crystal & method & remark & effective work function [eV] \\
\hline
largely disordered NiTa on amorphous ZrO2 & ML-r²SCAN & a learned potential made the glass; this method failed a lab check & 3.8 \\